| compound | space group | system | method | remark | result |
|---|---|---|---|---|---|
| tetragonal Pb2SbO6 | P4_2/mnm, tetragonal | - | ML-r2SCAN | - | shear modulus 58 GPa |
| monoclinic ScAsS4 | P2_1, monoclinic | (100)-oriented surface | ML-r²SCAN+rVV10 | - | ionization energy 6.57 eV |
| tetragonal intermetallic Sc2Cu2Mg | P4/mbm, tetragonal | (301)-oriented surface | ML-r2SCAN | - | work function 3.53 eV |
| Tc3Si/a-HfO2 | - | - | ML-r2SCAN | a learned potential made the glass; this method failed a lab check | effective work function 4.12 eV |
| a-Ta65Cu23P6Pt6 | - | - | ML-r2SCAN | a learned potential made the glass; the modulus is about 15% above a fully relaxed glass's | Young's modulus 149 GPa |
| non-crystalline Ge28Si4Se51Te17 | - | - | ML-r²SCAN+rVV10 | a learned potential made the glass | Young's modulus 17.1 GPa |
| BaHf0.75Ti0.25O3/KNb0.75Sb0.25O3 heterojunction on a (001) SrTiO3 substrate | - | - | an ML model of a dielectric-dependent hybrid+SOC | this method failed a lab check | hole barrier from the first layer into the second 0.18 eV |
| I4/mmm WSi2(001) on Ibam Ba2ZnSb2(010) | - | - | ML-r²SCAN+rVV10 with HSE06 band edges | this method failed a lab check | electron barrier 0.24 eV |